Estimated by a model fitted to DFT

Task: estimate the ML-predicted r2SCAN+rVV10 result for silver indium telluride (110) [I-42d] grown on Na$_{3}$OCl(110) [Pm-3m].
Answer: work of separation 0.83 J/m²

Q: What does ML-predicted r2SCAN+rVV10 give for zirconium(10-11) [P6$_{3}$/mmc] grown on silver gallium telluride (101) [I-42d] (remark: this method failed a lab check: work of separation)?
A: The work of separation is 2.38 J/m².

Q: What does ML-predicted r2SCAN+rVV10 give for Pt$_{2}$Ge(10-11) [P-62m] grown on silver aluminum sulfide (101) [I-42d] (remark: this method failed a lab check: work of separation)?
A: The work of separation is 1.35 J/m².

Task: estimate the ML-predicted r2SCAN+rVV10 result for YGe$_{3}$(010) [Cmcm] grown on neodymium oxyselenide (01-11) [P-3m1] (remark: this method failed a lab check: work of separation).
Answer: work of separation 1.38 J/m²

Q: What does ML-predicted r2SCAN+rVV10 give for ruthenium dioxide (100) [P4$_{2}$/mnm] grown on KDyS$_{2}$(10-14) [R-3m] (remark: this method failed a lab check: work of separation)?
A: The work of separation is 1 J/m².

Q: What does ML-predicted r2SCAN+rVV10 give for BaMg$_{2}$Sb$_{2}$(0001) [P-3m1] grown on hafnium disulfide (0001) [P-3m1]?
A: The work of separation is 0.44 J/m².

Task: estimate the ML-predicted r2SCAN+rVV10 result for the yttrium oxyfluoride (0001)/silver(001) interface (remark: this method failed a lab check: a work of adhesion's change between two substrates).
Answer: work of separation 0.46 J/m²

Q: What does ML-predicted r2SCAN+rVV10 give for the corundum-structured alumina(11−20)/silver(001) interface (remark: this method failed a lab check: a work of adhesion's change between two substrates)?
A: The work of separation is 0.85 J/m².

Q: What does ML-predicted r2SCAN+rVV10 give for YPt$_{3}$(100) [Pm-3m] grown on palladium sulfide (001) [P4$_{2}$/m] (remark: this method failed a lab check: work of separation)?
A: The work of separation is 2.38 J/m².

Task: estimate the ML-predicted r2SCAN+rVV10 result for magnesium(0001) [P6$_{3}$/mmc] grown on SrN$_{6}$(011) [Fddd] (remark: this method failed a lab check: work of separation).
Answer: work of separation 0.36 J/m²

Q: What does ML-predicted r2SCAN+rVV10 give for Nb$_{5}$Te$_{4}$(100) [I4/m] grown on BaAg$_{5}$(11-21) [P6/mmm]?
A: The work of separation is 0.65 J/m².

Task: estimate the ML-predicted r2SCAN+rVV10 result for F-43m ZnS(111)B on Fm-3m CaF2(111).
Answer: work of separation 0.55 J/m²

Q: What does ML-predicted r2SCAN+rVV10 give for tungsten disilicide (101) [I4/mmm] grown on Pd$_{3}$S(111) [Cmcm]?
A: The work of separation is 3.52 J/m².

Task: estimate the ML-predicted r2SCAN+rVV10 result for silver(111) [Fm-3m] grown on Ru$_{7}$B$_{3}$(0001) [P6$_{3}$mc].
Answer: work of separation 3.1 J/m²

Q: What does ML-predicted r2SCAN+rVV10 give for calcium stannate (10-14) [R-3] grown on tungsten disulfide (0001) [P6$_{3}$/mmc]?
A: The work of separation is 0.38 J/m².

Q: What does ML-predicted r2SCAN+rVV10 give for copper germanium telluride (101) [Imm2] grown on YIr$_{2}$(100) [Fd-3m]?
A: The work of separation is 2.79 J/m².

Q: What does ML-predicted r2SCAN+rVV10 give for technetium(0001) [P6$_{3}$/mmc] grown on tellurium trioxide (0001) [R-3c] (remark: this method failed a lab check: work of separation)?
A: The work of separation is 5.49 J/m².

Task: estimate the ML-predicted r2SCAN+rVV10 result for gold(111) [Fm-3m] grown on beryllium selenide (100) [F-43m] (remark: this method failed a lab check: work of separation).
Answer: work of separation 1.08 J/m²

Task: estimate the ML-predicted r2SCAN+rVV10 result for Fd-3m LaNi2(100) on Pca21 HfO2(100) (remark: this method failed a lab check: work of separation).
Answer: work of separation 1.97 J/m²

Q: What does ML-predicted r2SCAN+rVV10 give for Fm-3m Ag(111) on F-43m CuI(110) (remark: this method failed a lab check: work of separation)?
A: The work of separation is 0.63 J/m².

Q: What does ML-predicted r2SCAN+rVV10 give for CoPt(001) [P4/mmm] grown on zinc aluminum selenide (001) [I-4] (remark: this method failed a lab check: work of separation)?
A: The work of separation is 1.83 J/m².

Q: What does ML-predicted r2SCAN+rVV10 give for Pnma Ni3B(011) on Pnma Nb2C(100)?
A: The work of separation is 4.45 J/m².

Q: What does ML-predicted r2SCAN+rVV10 give for P6/mmm HfB2(10-11) on Fm-3m K2Se(110) (remark: this method failed a lab check: work of separation)?
A: The work of separation is 0.92 J/m².

Q: What does ML-predicted r2SCAN+rVV10 give for iridium(110) [Fm-3m] grown on Pd$_{2}$Ge(10-10) [P-62m]?
A: The work of separation is 4.07 J/m².

Task: estimate the ML-predicted r2SCAN+rVV10 result for the barium sulfate (100)/strontium(001) interface (remark: this method failed a lab check: a work of adhesion's change between two substrates).
Answer: work of separation 0.9 J/m²

Task: estimate the ML-predicted r2SCAN+rVV10 result for TiW(110) [Fd-3m] [bcc (110)] grown on CaIr$_{2}$P$_{2}$(10-10) [P3$_{2}$21] (remark: this method failed a lab check: work of separation).
Answer: work of separation 3.12 J/m²

Task: estimate the ML-predicted r2SCAN+rVV10 result for silver(111) [Fm-3m] grown on scandium trialuminide (111) [Pm-3m].
Answer: work of separation 2.35 J/m²

Task: estimate the ML-predicted r2SCAN+rVV10 result for Pt$_{6}$Si$_{5}$(001) [P2$_{1}$/m] grown on Ni$_{3}$Sn$_{4}$(20-1) [C2/m].
Answer: work of separation 2.55 J/m²

Task: estimate the ML-predicted r2SCAN+rVV10 result for cesium zirconium chloride (110) [Fm-3m] grown on Sr$_{3}$SiO(010) [Pnma].
Answer: work of separation 0.44 J/m²

Q: What does ML-predicted r2SCAN+rVV10 give for indium germanate (110) [C2/m] grown on Sr$_{2}$ZnN$_{2}$(110) [I4/mmm]?
A: The work of separation is 1.17 J/m².

Q: What does ML-predicted r2SCAN+rVV10 give for indium(001) [I4/mmm] grown on FeAl$_{6}$(100) [Cmcm]?
A: The work of separation is 1.31 J/m².

Task: estimate the ML-predicted r2SCAN+rVV10 result for CuAu(101) [P4/mmm] grown on scandium diboride (11-20) [P6/mmm].
Answer: work of separation 3.29 J/m²